Compound & Symmetry & Functional & Refractive index perpendicular to the c axis at 589 nm \\
\hline
TlSnBiIF$_7$ & P-3m1, no. 164 & ML-r²SCAN shifted to the HSE06 gap & 1.85 \\